Properties predicted by machine learning for real and hypothetical materials (not first-principles results).

Formula  Space group  Method  Static dielectric constant
Cs$_{2}$BeH$_{4}$  #62  ML-r2SCAN meta-GGA  7.1
PtHfO3  R3c  ML-r²SCAN, with HSE06's ε∞  19.5
BaTi$_{4}$(PO$_{4}$)$_{6}$  #148  ML-r2SCAN meta-GGA  14.7
AgGaSe$_{2}$ (silver gallium selenide)  #122  ML-r²SCAN and r²SCAN+rVV10  10.5
Hg$_{2}$AsAuF$_{10}$  #4  ML-r2SCAN meta-GGA  7.2
Ba$_{2}$LiScO$_{4}$  #123  ML-r²SCAN0  18.8
HfSeO$_{3}$  #11  ML-r2SCAN meta-GGA  13.6
LiBrO$_{4}$·H$_{2}$O  #15  ML-r2SCAN meta-GGA  6.33
RaGa$_{2}$O$_{4}$  #36  ML-r2SCAN meta-GGA  10.5
CsCd$_{4}$Te$_{2}$As$_{4}$  #4  ML-r2SCAN meta-GGA  14.8
Rb$_{3}$Mn$_{2}$F$_{7}$  #139  ML-r²SCAN+U and HSE06  8.3
Y$_{3}$BeScS$_{7}$  #173  ML-r2SCAN meta-GGA  16.6
AgAlSi2As4  I-4  ML-r²SCANh  11.9
YReNSeF$_{2}$  #12  ML-r²SCAN+rVV10  15.2
Li$_{9}$NS$_{3}$  #221  ML-r2SCAN meta-GGA  11.3
Hf$_{2}$O(AsO$_{4}$)$_{2}$  #96  ML-r2SCAN meta-GGA  9.6
KSCN (potassium thiocyanate)  #62  ML-r²SCANh  5.10
Sb$_{4}$MgO$_{8}$  #2  ML-r2SCAN meta-GGA  19.9
Na$_{2}$U$_{2}$GeO$_{8}$F$_{2}$  #1  ML-r2SCAN meta-GGA  11.0
Tl$_{3}$Cd$_{2}$CuTe$_{2}$Se$_{4}$S$_{4}$  #5  ML-r²SCAN+rVV10  23.8
Sr$_{2}$CdP$_{2}$  #36  ML-HSEsol  15.3
C$_{3}$N$_{4}$ (carbon nitride)  #220  ML-r2SCAN meta-GGA  4.17
SrCaU$_{2}$O$_{8}$  #10  ML-HSE06 hybrid DFT  18.2
Zn$_{4}$AgSeS$_{3}$Cl  #85  ML-r²SCAN and r²SCAN+rVV10  8.6
AgInSiSe$_{4}$  #82  ML-r²SCAN and r²SCAN+rVV10  9.6
CsP7  Pbcm  ML-r²SCAN and r²SCAN+rVV10  7.7
Mn$_{2}$Fe$_{2}$Cu$_{4}$SO$_{7}$  #4  ML-r²SCAN+U and HSE06  10.1
KCd$_{2}$FeTe$_{4}$  #121  ML-r²SCAN+rVV10  12.3
ZnAl$_{2}$HfN$_{4}$  #7  ML-r2SCAN meta-GGA  10.5
Sr$_{4}$HfZrSe$_{8}$  #65  ML-PBEsol+U  29.9
Pd(WO$_{3}$)$_{2}$  #14  ML-r2SCAN meta-GGA  28.4
BaTi(NbO$_{4}$)$_{2}$  #6  ML-r2SCAN meta-GGA  41.8